Task: estimate the ML-r2SCAN+rVV10 with HSE06 band edges result for O on Se's site in VSe4 (space group C2/c) (remark: further charges may be stable).
Answer: (0/-) level relative to the valence band maximum 0.87 eV

Q: What does ML-HSE06 give for interstitial V in Ag3VTe4 (space group P-43m) (remark: further charges may be stable)?
A: The (0/-) level relative to the valence band maximum is 0.83 eV.

Q: What does ML-r2SCAN with HSE06 band edges give for Mg vacancy in Mg2SiS4 (space group Pnma) (remark: further charges may be stable)?
A: The (0/-) level relative to the valence band maximum is 1.11 eV.

Task: estimate the ML-HSE06 result for interstitial W in Sc2W3O12 (space group Pbcn) (remark: further charges may be stable).
Answer: (0/-) level relative to the valence band maximum 4.97 eV

Task: estimate the ML-HSE06 result for substitutional Cu on the S site in orthorhombic calcium thioaluminate (CaAl2S4) (space group Fddd, No. 70) (remark: further charges may be stable).
Answer: (0/-) level relative to the valence band maximum 3.17 eV

Task: estimate the ML-r2SCAN+rVV10 with HSE06 band edges result for a Ba-on-Sc antisite defect in orthorhombic Sc2BaS4 (space group Pnma, No. 62) (remark: further charges may be stable).
Answer: (0/-) level relative to the valence band maximum 0.30 eV

Task: estimate the ML-r2SCAN with HSE06 band edges result for a Sb vacancy defect in monoclinic ordered Sr3Sb1.5As0.5 (space group P2_1/c, No. 14) (remark: further charges may be stable).
Answer: (0/-) level relative to the valence band maximum 1.69 eV

Q: What does ML-DD-RSH-CAM give for substitutional Fe on the As site in tetragonal gallium orthoarsenate (GaAsO4) (space group I4_1md, No. 109) (remark: further charges may be stable)?
A: The (0/-) level relative to the valence band maximum is 1.64 eV.

Task: estimate the ML-r2SCAN with HSE06 band edges result for substitutional Co on the P site in orthorhombic InSiP3 (space group Pnma, No. 62) (remark: further charges may be stable).
Answer: (0/-) level relative to the valence band maximum 0.23 eV

Task: estimate the ML-DD-RSH-CAM result for substitutional Si on the Pb site in cubic lead(II) selenide (PbSe) (space group Fm-3m, No. 225) (remark: further charges may be stable).
Answer: (0/-) level relative to the valence band maximum 0.76 eV

Q: What does ML-r2SCAN+rVV10 with HSE06 band edges give for interstitial Se in trigonal Dy7As3Se6 (space group P-31m, No. 162) (remark: further charges may be stable; 4f levels left out)?
A: The (0/-) level relative to the valence band maximum is 0.84 eV.

Task: estimate the ML-DD-RSH-CAM result for substitutional C on the N site in triclinic MgN8 (space group P-1, No. 2) (remark: further charges may be stable).
Answer: (0/-) level relative to the valence band maximum 2.85 eV

Task: estimate the ML-DD-RSH-CAM result for a Zn vacancy defect in tetragonal InZn2AgS4 (space group I-42m, No. 121) (remark: further charges may be stable).
Answer: (0/-) level relative to the valence band maximum 1.04 eV

Task: estimate the ML-r2SCAN+rVV10 with HSE06 band edges result for Al on Sn's site in SnS2 (space group P-3m1) (remark: further charges may be stable).
Answer: (0/-) level relative to the valence band maximum 0.68 eV

Q: What does ML-r2SCAN with HSE06 band edges give for a H interstitial defect in rhombohedral CuLaO2 (space group R-3m, No. 166) (remark: further charges may be stable)?
A: The (0/-) level relative to the valence band maximum is 2.36 eV.

Q: What does ML-r2SCAN with HSE06 band edges give for substitutional N on the Sn site in orthorhombic SnBa2 (space group Pnma, No. 62) (remark: further charges may be stable)?
A: The (0/-) level relative to the valence band maximum is 0.38 eV.

Q: What does ML-r2SCAN+rVV10 with HSE06 band edges give for substitutional Co on the La site in rhombohedral La6O8Se (space group R-3, No. 148) (remark: further charges may be stable)?
A: The (0/-) level relative to the valence band maximum is 1.78 eV.

Task: estimate the ML-HSE06 result for substitutional Cu on the O site in orthorhombic scandium oxychloride (ScOCl) (space group Pmmn, No. 59) (remark: further charges may be stable).
Answer: (0/-) level relative to the valence band maximum 4.28 eV

Q: What does ML-HSE06 give for interstitial Sc in monoclinic Sc2GeO5 (space group C2/c, No. 15) (remark: further charges may be stable)?
A: The (0/-) level relative to the valence band maximum is 5.25 eV.

Task: estimate the ML-r2SCAN with HSE06 band edges result for substitutional Fe on the Ca site in orthorhombic dicalcium stannide (Ca2Sn) (space group Pnma, No. 62) (remark: further charges may be stable).
Answer: (0/-) level relative to the valence band maximum 0.24 eV

Task: estimate the ML-DD-RSH-CAM result for substitutional Li on the Mg site in cubic magnesium germanide (Mg2Ge) (space group Fm-3m, No. 225) (remark: further charges may be stable).
Answer: (0/-) level relative to the valence band maximum 0.01 eV

Q: What does ML-r2SCAN with HSE06 band edges give for a H interstitial defect in cubic Hg3PO4Cl (space group P2_13, No. 198) (remark: further charges may be stable)?
A: The (0/-) level relative to the valence band maximum is 2.89 eV.

Task: estimate the ML-HSE06 result for substitutional K on the Ra site in orthorhombic RaGe2O5 (space group Cmce, No. 64) (remark: further charges may be stable).
Answer: (0/-) level relative to the valence band maximum 0.69 eV

Task: estimate the ML-r2SCAN with HSE06 band edges result for substitutional C on the N site in tetragonal zinc tin nitride (ZnSnN2) (space group I-42d, No. 122) (remark: further charges may be stable).
Answer: (0/-) level relative to the valence band maximum 0.93 eV

Q: What does ML-r2SCAN with HSE06 band edges give for substitutional N on the O site in orthorhombic AgBaP3O9 (space group P2_12_12_1, No. 19) (remark: further charges may be stable)?
A: The (0/-) level relative to the valence band maximum is 1.78 eV.

Task: estimate the ML-r2SCAN with HSE06 band edges result for substitutional W on the Nb site in monoclinic niobia (Nb2O5) (space group C2/c, No. 15) (remark: further charges may be stable).
Answer: (0/-) level relative to the valence band maximum 3.91 eV

Task: estimate the ML-HSE06 result for Al on Ge's site in RuGe (space group P213) (remark: further charges may be stable).
Answer: (0/-) level relative to the valence band maximum 0.01 eV

Q: What does ML-HSE06 give for a S vacancy defect in tetragonal ZnAu2SiS4 (space group I-42d, No. 122) (remark: further charges may be stable)?
A: The (0/-) level relative to the valence band maximum is 1.39 eV.

Q: What does ML-r2SCAN with HSE06 band edges give for substitutional Eu on the Al site in orthorhombic AlCa3P3 (space group Pnma, No. 62) (remark: further charges may be stable)?
A: The (0/-) level relative to the valence band maximum is 0.82 eV.

Q: What does ML-r2SCAN+rVV10 with HSE06 band edges give for Li on Mg's site in MgCdTeSe (space group R3m) (remark: further charges may be stable)?
A: The (0/-) level relative to the valence band maximum is 0.09 eV.

Task: estimate the ML-r2SCAN+rVV10 with HSE06 band edges result for Al on Sb's site in InSb (space group F-43m) (remark: further charges may be stable).
Answer: (0/-) level relative to the valence band maximum 0.08 eV

Q: What does ML-r2SCAN with HSE06 band edges give for substitutional Mn on the Mg site in tetragonal Mg3CaSiN4 (space group I4_1/a, No. 88) (remark: further charges may be stable)?
A: The (0/-) level relative to the valence band maximum is 3.47 eV.